Estimates, from a fitted model

For each compound: ML-estimated band gap energy [electron-volts]; ML-estimated Debye temperature [K]; ML-estimated bulk modulus [GPa]; ML-estimated high-frequency permittivity; ML-estimated atomic volume Ω [Å³/atom]
titanium thallium mercury chloride TiTl2Hg2Cl8 (C2/m): 2.54 128 19 4.2 27.8
TiP2H2O6: 3.79 377 24 3.1 12.10
ZrS0.5O1.5: 3.91 503 170 5.7 13.51
As3Cl5 (C2/c): 3.31 152 10 4.1 28.2
KAsSe1.96S0.04: 1.77 161 16 5.6 30.0
GaBi0.85Sb0.15O3: 2.99 319 90 4.7 13.80
cesium manganese tungsten oxide CsMn0.47W1.53O6: 2.38 263 67 4.2 15.65
Cd2BiPO6: 3.34 314 90 3.9 13.51
AgFe7O20W3: 2.00 442 170 5.8 11.27
WS4Pb: 1.85 171 34 9 23.5
Al0.64In0.065Sn0.065Ga0.23Sb: 1.05 272 55 12 29.3
palladium tin oxide Pd0.1Sn0.9O2: 3.30 525 210 4.3 11.75
Sr3B2Br2O5: 5.50 289 52 2.9 17.90
strontium calcium europium oxide Sr5Ca4Eu8O21: 3.41 378 110 3.9 15.19
TbH2NO5: 4.56 361 58 3.0 10.07
Ga5GePb4S10.8N1.2: 2.29 223 44 7.0 22.5
TbBrCl8: 2.96 142 10 3.4 29.6
Ba2.9Zn0.1GeS5: 3.02 237 42 4.9 27.3
beryllium cadmium oxide BeCdO2: 3.47 479 160 3.9 10.19
Co0.02Li0.98H5C2Se: 3.05 254 11 3.1 11.36
Sn0.97Ge0.03O: 1.38 296 34 6.7 18.37
Cs3Gd0.7Dy0.3As2S8: 2.39 167 18 4.3 31.0
KSb(SeO4)2: 4.02 263 26 3.1 15.47
In0.3Ga0.7As0.8P0.2: 1.37 311 72 11 23.6
cadmium silver tin sulfide CdAg2SnS4: 1.82 204 51 6.1 24.2
Na6Ca8Ge6C2O27: 5.12 430 68 2.7 13.70
GePS: 2.07 251 22 7.1 22.6
zinc tin sulfide Zn0.9Sn0.1S: 2.96 322 68 5.5 20.6
silver tin iodide Ag2Sn3I8: 1.88 120 18 7.7 35.7
hafnium sulfide HfS5 (Cmcm): 1.41 203 26 6.4 22.1
Na2CuPS3: 2.52 268 30 4.6 20.8
VOCl0.96Br0.04: 1.99 292 34 4.0 16.56